Estimates from a network trained on simulations for possibly hypothetical materials (not first-principles results)

Calculations on BNa6Te4 in P-6m2, hexagonal with ML-DFT-r2SCAN yield an incompressibility of 19.9 GPa.

With ML-DFT-r2SCAN, we obtain for CsSrTiRuO6 in Pmmm, orthorhombic an incompressibility of 159 GPa.

With ML-DFT-PBEsol, we obtain for YZnAl3As4O in P2_1/c, monoclinic an incompressibility of 76 GPa.

With ML-DFT-r2SCAN, we obtain for DyCo3Si2 in P6/mmm an incompressibility of 187 GPa.

Calculations on Ba3SrIn2F14 in P3m1, trigonal with ML-DFT-r2SCAN yield an incompressibility of 64 GPa.

Calculations on NaAg3Ti2Se6 in P1, triclinic with ML-r2SCAN+rVV10 yield an incompressibility of 49.4 GPa.

Calculations on CsNaMoS4 in P2_1/m, monoclinic with ML-r2SCAN+rVV10 yield an incompressibility of 17.5 GPa.

With ML-DFT-r2SCAN, we obtain for Sc3Se4 in C2/m an incompressibility of 61 GPa.

Calculations on K4CoRh3C4 in I-4m2, tetragonal with ML-DFT-r2SCAN yield an incompressibility of 47.6 GPa.

Calculations on Nb3C3Sb in P2_1/m, monoclinic with ML-DFT-r2SCAN yield an incompressibility of 167 GPa.

With ML-DFT-r2SCAN, we obtain for La2IrAu in P2_1/m, monoclinic an incompressibility of 76 GPa.

With ML-DFT-r2SCAN, we obtain for Rb6Si2O7 in P21/c an incompressibility of 38.6 GPa.